| Formula | Symmetry | Functional | Absorptance averaged over the solar spectrum in the opaque limit [%] |
|---|---|---|---|
| orthorhombic Zn10Pd2Y | Fmmm | ML-DFT-r2SCAN | 27 |
| Ca3Sn2N2 | I4/mmm | ML-DFT-r2SCAN | 51 |
| SrRhCu2 | R-3m | ML-DFT-r2SCAN | 45 |
| orthorhombic NbZrLiN3 | Cmcm | ML-DFT-r2SCAN | 59 |
| orthorhombic Nb3BAs | Cmcm | ML-DFT-r2SCAN | 43 |
| monoclinic Pt4Ir2W | C2/m | ML-DFT-r2SCAN | 28 |
| tetragonal Bi4Fe | I-42m | ML-r²SCAN+rVV10 | 35 |
| trigonal Bi8Sc9Sb3Te19 | P3m1 | ML-r²SCAN+rVV10 | 52 |
| AcY3As4 | Pmm2 | ML-DFT-r2SCAN | 64 |
| cubic InAuV | F-43m | ML-DFT-r2SCAN | 50 |
| tetragonal AlRu5Ta2Sb2 | P4/mbm | ML-DFT-r2SCAN | 47 |
| orthorhombic OLa2Sn3 | Cmcm | ML-DFT-r2SCAN | 50 |
| orthorhombic Al2In6Pd | Amm2 | ML-r²SCAN+rVV10 | 19 |
| tetragonal Rh3Pt11Ga4V2Tl2 | P4/mmm | ML-DFT-r2SCAN | 36 |
| orthorhombic Pd3Cd3C2N4 | Pmm2 | ML-DFT-r2SCAN | 60 |
| cubic InPt4Sr | F-43m | ML-DFT-r2SCAN | 39 |
| orthorhombic Ni3Cd2Zn14Zr15 | Pmm2 | ML-DFT-r2SCAN | 42 |
| tetragonal GaNiLaN | P4/nmm | ML-DFT-r2SCAN | 56 |
| VCaRuSi | F-43m | ML-DFT-r2SCAN | 46 |
| triclinic Ir2PaSc4Mg2HfC4 | P1 | ML-DFT-r2SCAN | 51 |
| La4SnSbCN | P3m1 | ML-DFT-r2SCAN | 56 |
| TiLi2Ag | P4/mmm | ML-DFT-r2SCAN | 36 |
| orthorhombic SnY3S2 | Immm | ML-DFT-r2SCAN | 58 |
| orthorhombic ZrHfB3 | Cmcm | ML-DFT-r2SCAN | 49 |